Estimates for ideal, clean interfaces

Calculations on the orthorhombic Bi₂GeO₅(100)/t-ZrO₂(100) interface with ML-r²SCAN+rVV10 yield a work of separation (WoS) of 1.8 J m⁻².
With ML-r²SCAN+rVV10, we obtain for the cubic CoSi₂(110)/orthorhombic Sr₂PdO₃(001) interface (remark: this method failed a lab check: work of separation) a work of separation (WoS) of 0.77 J m⁻².
Calculations on Pnnm In4Se3(100) on P4/nmm Bi2OS2(001) with ML-r²SCAN+rVV10 yield a work of separation (WoS) of 0.46 J m⁻².
With ML-r²SCAN+rVV10, we obtain for the cubic MgAg(110)/cubic InP(110) interface (remark: this method failed a lab check: work of separation) a work of separation (WoS) of 1.38 J m⁻².
Calculations on the tetragonal CoPt(100)/cubic LaPd₃(100) interface with ML-r²SCAN+rVV10 yield a work of separation (WoS) of 3.72 J m⁻².
With ML-r²SCAN+rVV10, we obtain for the cubic Lu₂Ti₂O₇(100)/cubic spinel ZnAl₂S₄(100) interface a work of separation (WoS) of 1.51 J m⁻².
Calculations on a Ce(001) coating on Al-terminated V₂AlC(0001) (211 MAX structure) with ML-r²SCAN+rVV10 (remark: this method has passed no lab check, and failed one on pairs that react) yield an interfacial cleavage energy of 2.6 J m⁻².
With ML-r²SCAN+rVV10, we obtain for the hexagonal Nb₃Se₄(11-20)/TiSi₂(001) [Cmcm] interface a work of separation (WoS) of 1 J m⁻².